Neural-network predictions for real and hypothetical materials (not first-principles results)

- VCo2Pd3 [P4/mmm, No. 123], neutral vanadium monovacancy, V-rich growth conditions: ML-r²SCAN ΔEf 1.9 eV